Rough figures, taken from calculations and perturbed at random.

If you need the E_bind for Al_Hf (q = -1) + Si_Hf (q = 0) ⇌ (Al_Hf–Si_Hf) (q = -1) (energy cost of separating the pair) for Al on Hf's site next to Si on Hf's site in HfZrO4 (Pc, an ordered alloy), approximate PBE0 gives 1.3 eV.
Note that the approximate HSE06 E_bind for H_i (q = +1) + N_i (q = -1) ⇌ (H_i–N_i) (q = 0) (energy cost of separating the pair) for the hydrogen–nitrogen complex (H_i–N_i) in 4H-silicon carbide (remark: N_i can rearrange into a lower defect) is about 3.5 eV.
Next is S on P's site next to S on P's site in zinc-blende GaP (F-43m), where approximate HSE06 puts the E_bind for E_F = E_v + E_g/2 (energy cost of separating the pair) at 0.36 eV.
Using approximate HSE06, we find that the E_bind for F_O (q = -1) + Sn_Si (q = 0) ⇌ (F_O–Sn_Si) (q = -1) (energy cost of separating the pair) for the fluorine–tin complex (F_O–Sn_Si) in quartz (silicon dioxide) (P3221, trigonal) (remark: the host may rearrange around F_O–Sn_Si(-1)) is about 2.49 eV.
Evaluating the E_bind for E_F = E_v + E_g/2 (energy cost of separating the pair) for the nitrogen–silicon complex (N_O–Si_Al) in theta-aluminium oxide (C2/m, monoclinic) with approximate HSE06 gives about 1.34 eV.
For Sr on Zr's site next to interstitial F in monoclinic ZrO2 (P21/c) (remark: Sr_Zr–F_i(0) can rearrange into a lower defect; the host may rearrange around Sr_Zr–F_i(0); Sr_Zr–F_i can rearrange into a lower defect; the host may rearrange around Sr_Zr(0); the host may rearrange around F_i(0); F_i can rearrange into a lower defect), approximate r²SCAN gives the E_bind for Sr_Zr (q = 0) + F_i (q = 0) ⇌ (Sr_Zr–F_i) (q = 0) (energy cost of separating the pair) as 1.57 eV.
This section concerns the titanium–vacancy complex (Ti_Mg–Va_O) in magnesia, whose E_bind for E_F = E_v + E_g/2 (energy cost of separating the pair) in approximate HSE06 is about -0.18 eV.
According to approximate HSE06, the E_bind for P_Si (q = +1) + O_i (q = -2) ⇌ (P_Si–O_i) (q = -1) (energy cost of separating the pair) for the phosphorus–oxygen complex (P_Si–O_i) in beta-silicon nitride (remark: the host may rearrange around O_i(-2)) equals 1.89 eV.
The E_bind for P_Si (q = +1) + Si_i (q = 0) ⇌ (P_Si–Si_i) (q = +1) (energy cost of separating the pair) for the phosphorus–silicon complex (P_Si–Si_i) in silicon (remark: P_Si–Si_i(+1) has rearranged away from the named sites), according to approximate HSE06, is about 0.7 eV.
The predicted E_bind for p-type limit, E_F = E_v (energy cost of separating the pair) for the chlorine–tin complex (Cl_O–Sn_Zn) in zinc(II) oxide, using approximate HSE06, is about -1.19 eV.
The approximate HSE06 prediction for the E_bind for E_F = E_v + E_g/2 (energy cost of separating the pair) of S on As's site next to Sn on Ga's site in zinc-blende GaAs (F-43m) is -0.6 eV.
In approximate PBE0, the E_bind for B_N (q = -1) + Si_B (q = +1) ⇌ (B_N–Si_B) (q = 0) (energy cost of separating the pair) associated with the boron–silicon complex (B_N–Si_B) in h-boron nitride (P63/mmc, hexagonal) is 1.71 eV.
[approximate HSE06] The E_bind for Sc_Hf (q = -1) + H_i (q = -1) ⇌ (Sc_Hf–H_i) (q = -2) (energy cost of separating the pair) for the scandium–hydrogen complex (Sc_Hf–H_i) in hafnium dioxide (Pca21, orthorhombic) is about -0.2 eV.
Next is the magnesium–tantalum complex (Mg_Hf–Ta_Hf) in ordered Hf0.5Zr0.5O2 (Pc, monoclinic, alloy with ordered site occupancy), where approximate r²SCAN puts the E_bind for Mg_Hf (q = -2) + Ta_Hf (q = 0) ⇌ (Mg_Hf–Ta_Hf) (q = -2) (energy cost of separating the pair) at -0.13 eV.
